{"compound": "Sc4Sn3", "space_group": "I-43d, no. 220", "method": "ML-HSE06 hybrid DFT", "estimated band gap [eV]": 0.0}
{"compound": "BiInS3", "space_group": "I41/amd, no. 141", "method": "ML-DD-RSH-CAM with spin-orbit coupling", "estimated band gap [eV]": 1.7}
{"compound": "Ca2NiGe2O7", "space_group": "P-421m", "method": "ML-HSE06 hybrid DFT", "estimated band gap [eV]": 4.2}
{"compound": "Cs2KGaAs2", "space_group": "Ibam, no. 72", "method": "ML-HSE06 hybrid DFT", "estimated band gap [eV]": 1.5}
{"compound": "NaCa2Mo2O10H3", "space_group": "C2/m, no. 12", "method": "ML-HSE06 hybrid DFT", "estimated band gap [eV]": 5.7}
{"compound": "SrMnCr2O8", "space_group": "P-3m1, no. 164", "method": "ML-HSE06 hybrid DFT", "estimated band gap [eV]": 2.6}
{"compound": "SnSb6Te", "space_group": "R3m, no. 160", "method": "ML-HSE06 hybrid DFT", "estimated band gap [eV]": 0.0}
{"compound": "CrLaFeWO6", "space_group": "P21", "method": "ML-HSE06 hybrid DFT", "estimated band gap [eV]": 1.9}
{"compound": "RbAgBiSb3Cl18", "space_group": "Ibca", "method": "ML-HSE06 hybrid DFT", "estimated band gap [eV]": 1.7}
{"compound": "PdPt2S3", "space_group": "Pmmm, no. 47", "method": "ML-DD-r²SCANH with spin-orbit coupling", "estimated band gap [eV]": 1.0}
{"compound": "Sc2SeTe2", "space_group": "Immm", "method": "ML-G0W0 with spin-orbit coupling", "estimated band gap [eV]": 1.0}
{"compound": "RaSmCdPSe2", "space_group": "P-1, no. 2", "method": "an ML model of an optimally tuned hybrid with spin-orbit coupling", "remark": "4f levels left out", "estimated band gap [eV]": 2.1}